Estimates, from a fitted model

For each compound: ML-estimated Poisson ratio; ML-estimated fusion temperature [K]; ML-estimated atomic volume Ω [Å^3]; ML-estimated characteristic Debye temperature [K]; ML-estimated formation enthalpy [eV/atom]
PdY, 0.35, 1700, 21.6, 240, -0.86
Zr$_{3}$Hf$_{2}$C$_{2}$N$_{3}$, 0.21, 3200, 12.28, 550, -1.65
LaHfZr3CoS11, 0.26, 1600, 21.4, 300, -1.70
Tm2Al6Co, 0.21, 1600, 17.74, 420, -0.49
CaBaSN, 0.28, 1400, 23.9, 270, -1.50
Rb$_{4}$SiF$_{8}$, 0.30, 940, 17.76, 250, -3.28
Hf3Sc5N8, 0.19, 3200, 11.40, 610, -2.12
TiC$_{0.0279}$N$_{0.9021}$, 0.22, 3100, 9.67, 870, -1.76
Ta$_{0.94}$Cr$_{0.06}$C$_{0.99}$, 0.23, 3700, 10.97, 580, -0.69
Ba$_{0.92}$Si$_{4.91}$Ni$_{4}$Sb$_{7.09}$, 0.26, 1200, 20.7, 310, -0.30
BV$_{2}$, 0.20, 2500, 10.61, 790, -0.60
Mg2SiH2O5, 0.25, 1300, 9.93, 600, -2.59
TaC$_{0.8915}$N$_{0.0775}$, 0.23, 3700, 11.03, 560, -0.75
Ti2Mn2Ge5In15, 0.29, 800, 21.7, 210, -0.12
NdLa$_{2}$PO$_{7}$, 0.31, 2100, 14.13, 410, -3.62
ZnMn$_{6}$Ge$_{6}$ [P6/mmm], 0.23, 1200, 14.39, 450, -0.15